Surrogate-model predictions for possibly hypothetical materials

* Al2O3 covered by largely disordered LaSb, interfacial oxygen 2 nm⁻²: ML-r²SCAN (remark: a learned potential made the glass; this method failed a lab check) Φ_m,eff 3.57 eV
* ZrO2 covered by CaCo, interfacial oxygen 4.5 nm⁻²: ML-r²SCAN (remark: a learned potential made the glass; this method failed a lab check) Φ_m,eff 3.50 eV
* crystalline Ta3Y on amorphous Al2O3: ML-r²SCAN (remark: a learned potential made the glass; this method failed a lab check) Φ_m,eff 3.58 eV
* HfO2 covered by NbTa, interfacial oxygen 4.5 nm⁻²: ML-r²SCAN (remark: a learned potential made the glass; this method failed a lab check) Φ_m,eff 3.96 eV
* HfO2 covered by GaLa: ML-r²SCAN (remark: a learned potential made the glass; this method failed a lab check) Φ_m,eff 3.28 eV
* SiO2 covered by NbY: ML-r²SCAN (remark: a learned potential made the glass; this method failed a lab check) Φ_m,eff 3.18 eV
* HfO2 covered by CaFe: ML-r²SCAN (remark: a learned potential made the glass; this method failed a lab check) Φ_m,eff 3.25 eV
* ZrO2 covered by crystalline Ta3MoN4: ML-r²SCAN (remark: a learned potential made the glass; this method failed a lab check) Φ_m,eff 4.44 eV
* Cr3Mo on amorphous HfSiO4 with 7 O/nm² between them: ML-r²SCAN (remark: a learned potential made the glass; this method failed a lab check) Φ_m,eff 4.81 eV
* SiO2 covered by Mo3Sr: ML-r²SCAN (remark: a learned potential made the glass; this method failed a lab check) Φ_m,eff 2.99 eV
* SiO2 covered by crystalline NbC: ML-r²SCAN (remark: a learned potential made the glass; this method failed a lab check) Φ_m,eff 4.05 eV
* PbTi on amorphous ZrO2 with 7 O/nm² between them: ML-r²SCAN (remark: a learned potential made the glass; this method failed a lab check) Φ_m,eff 4.05 eV
* Al2O3 covered by largely disordered LuRe: ML-r²SCAN (remark: a learned potential made the glass; this method failed a lab check) Φ_m,eff 3.42 eV
* Al2O3 covered by Pt3Mg: ML-r²SCAN (remark: a learned potential made the glass; this method failed a lab check) Φ_m,eff 4.50 eV
* CuNi on amorphous HfO2 with 4.5 O/nm² between them: ML-r²SCAN (remark: a learned potential made the glass; this method failed a lab check) Φ_m,eff 5.22 eV
* Al2O3 covered by PtZn: ML-r²SCAN (remark: a learned potential made the glass; this method failed a lab check) Φ_m,eff 4.33 eV
* HfSiO4 covered by Ag3Zn, interfacial oxygen 7 nm⁻²: ML-r²SCAN (remark: a learned potential made the glass; this method failed a lab check) Φ_m,eff 5.61 eV
* Al2O3 covered by BaSi3: ML-r²SCAN (remark: a learned potential made the glass; this method failed a lab check) Φ_m,eff 3.35 eV
* crystalline Rh on amorphous Al2O3 with 2 O/nm² between them: ML-r²SCAN (remark: a learned potential made the glass; this method failed a lab check) Φ_m,eff 5.45 eV
* Al2O3 covered by PtTl, interfacial oxygen 7 nm⁻²: ML-r²SCAN (remark: a learned potential made the glass; this method failed a lab check) Φ_m,eff 5.49 eV
* HfSiO4 covered by PtSn: ML-r²SCAN (remark: a learned potential made the glass; this method failed a lab check) Φ_m,eff 4.62 eV
* SiO2 covered by Ba3Sr: ML-r²SCAN (remark: a learned potential made the glass; this method failed a lab check) Φ_m,eff 2.84 eV
* Al2O3 covered by Cr3Mo: ML-r²SCAN (remark: a learned potential made the glass; this method failed a lab check) Φ_m,eff 4.03 eV
* HfO2 covered by Re3Zr, interfacial oxygen 2 nm⁻²: ML-r²SCAN (remark: a learned potential made the glass; this method failed a lab check) Φ_m,eff 3.93 eV
* Al2O3 covered by Be3Zr: ML-r²SCAN (remark: a learned potential made the glass; this method failed a lab check) Φ_m,eff 3.71 eV
* HfO2 covered by crystalline TaPtN2, interfacial oxygen 2 nm⁻²: ML-r²SCAN (remark: a learned potential made the glass; this method failed a lab check) Φ_m,eff 4.93 eV
* Al2O3 covered by Au3Zn: ML-r²SCAN (remark: a learned potential made the glass; this method failed a lab check) Φ_m,eff 4.48 eV
* ZrO2 covered by Sr3In: ML-r²SCAN (remark: a learned potential made the glass; this method failed a lab check) Φ_m,eff 3.52 eV
* HfO2 covered by Pb3Y: ML-r²SCAN (remark: a learned potential made the glass; this method failed a lab check) Φ_m,eff 3.55 eV
* Al2O3 covered by largely disordered Mn3Ca: ML-r²SCAN (remark: a learned potential made the glass; this method failed a lab check) Φ_m,eff 3.29 eV
* HfO2 covered by Ca3Ir, interfacial oxygen 4.5 nm⁻²: ML-r²SCAN (remark: a learned potential made the glass; this method failed a lab check) Φ_m,eff 3.38 eV
* ZrO2 covered by crystalline W3Ti: ML-r²SCAN (remark: a learned potential made the glass; this method failed a lab check) Φ_m,eff 3.85 eV